Machine-learning estimates, not calculations

According to ML-r2SCAN+rVV10, Pm-3m TmAu(111) on P6/mmm NbB2(0001) has a work of separation of 3.54 J/m².
At the ML-r2SCAN+rVV10 level, a NiMnSb(100)/GaAs(100) stack (remark: this method failed a lab check: work of separation) shows a work of separation of 2.57 J/m².